Surrogate-model predictions

A defect pair of Hf-site Sr and Hf-site Li (SrHf–LiHf) in monoclinic HfO$_2$ was studied in ML-predicted DFT-HSE06 (remark: shallow levels aren't counted), where its E$_{CBM}$ - E(1−/3−) equals 4.03 eV.